# ML estimates for possibly hypothetical materials

Within ML-r2SCAN+rVV10, 1L-InSe/Cu (110) is found to have an unrelaxed work of separation W_sep of 0.9 J/m².